Approximate values from a learned model for possibly hypothetical materials:

crystal, symmetry, theory, rms Fermi velocity [×10⁵ m/s]
Co₈Hf₃Sc, No. 122, ML-r2SCAN meta-GGA, 2.34
CoMnZrHf, No. 216, ML-r2SCAN meta-GGA, 4.29